Output of a DFT surrogate for materials that may not exist (not first-principles results)

K₀.₅Ag₀.₅NbO₃/KTaO₃ heterojunction, coherently strained to (001)-oriented PrScO₃ by an ML model of a dielectric-dependent hybrid with spin–orbit coupling (remark: this method failed a lab check) => ΔE_c (KTaO₃ relative to K₀.₅Ag₀.₅NbO₃) 0.6 eV